ML estimates (not calculations).

When N in Ti at 600 K is calculated with ML-r2SCAN, the GB segregation free energy is -0.06 eV.
We ran ML-r2SCAN on the Mo(I) alloy at 550 K and found that its GB segregation free energy is -1.75 eV.
When the Mo(Tl) alloy at 550 K is calculated with ML-r2SCAN, the GB segregation free energy is -1.37 eV.
We ran ML-r2SCAN on the Ta(Ni) alloy at 500 K and found that its GB segregation free energy is -1.30 eV.
When the Rh(Ga) alloy at 700 K is calculated with ML-r2SCAN, the GB segregation free energy is -0.32 eV.
We ran ML-r2SCAN on the Ir(Li) alloy at 400 K and found that its GB segregation free energy is -0.41 eV.
We ran ML-r2SCAN on the Pd(Mn) alloy at 550 K and found that its GB segregation free energy is -0.02 eV.
We ran ML-r2SCAN on the Co(C) alloy at 450 K and found that its GB segregation free energy is -0.69 eV.
When the Ti(In) alloy at 450 K is calculated with ML-r2SCAN, the GB segregation free energy is -0.24 eV.
When the Pt(Au) alloy at 750 K is calculated with ML-r2SCAN, the GB segregation free energy is -0.15 eV.
We ran ML-r2SCAN on the Cu(Bi) alloy at 850 K and found that its GB segregation free energy is -1.01 eV.
When the Ru(Nb) alloy at 800 K is calculated with ML-r2SCAN, the GB segregation free energy is -0.32 eV.
We ran ML-r2SCAN on La in Ta at 500 K and found that its GB segregation free energy is -1.36 eV.
When Be in Rh at 550 K is calculated with ML-r2SCAN, the GB segregation free energy is -0.60 eV.
We ran ML-r2SCAN on the Al(H) alloy at 400 K and found that its GB segregation free energy is -0.23 eV.
When the Pd(Cl) alloy at 450 K is calculated with ML-r2SCAN, the GB segregation free energy is -0.90 eV.
We ran ML-r2SCAN on the Mo(As) alloy at 600 K and found that its GB segregation free energy is -1.23 eV.
When the Ni(In) alloy at 900 K is calculated with ML-r2SCAN, the GB segregation free energy is -0.72 eV.
We ran ML-r2SCAN on the Al(Sn) alloy at 500 K and found that its GB segregation free energy is -0.67 eV.
We ran ML-r2SCAN on the Ru(Pb) alloy at 650 K and found that its GB segregation free energy is -1.01 eV.
When the Ru(Bi) alloy at 650 K is calculated with ML-r2SCAN, the GB segregation free energy is -1.04 eV.
When the Pd(Si) alloy at 450 K is calculated with ML-r2SCAN, the GB segregation free energy is -0.95 eV.
We ran ML-r2SCAN on the Cu(Be) alloy at 650 K and found that its GB segregation free energy is -0.40 eV.
When the Ag(F) alloy at 650 K is calculated with ML-r2SCAN, the GB segregation free energy is -0.61 eV.
We ran ML-r2SCAN on Tl in Cu at 750 K and found that its GB segregation free energy is -0.73 eV.
We ran ML-r2SCAN on the Co(Te) alloy at 700 K and found that its GB segregation free energy is -0.84 eV.
When Al in Ta at 650 K is calculated with ML-r2SCAN, the GB segregation free energy is -0.62 eV.
We ran ML-r2SCAN on Br in Cu at 500 K and found that its GB segregation free energy is -1.15 eV.
We ran ML-r2SCAN on the Rh(Cd) alloy at 750 K and found that its GB segregation free energy is -0.59 eV.
We ran ML-r2SCAN on K in Pd at 500 K and found that its GB segregation free energy is -0.99 eV.
When the Rh(Ni) alloy at 550 K is calculated with ML-r2SCAN, the GB segregation free energy is -0.20 eV.
We ran ML-r2SCAN on the Al(Fe) alloy at 900 K and found that its GB segregation free energy is -0.34 eV.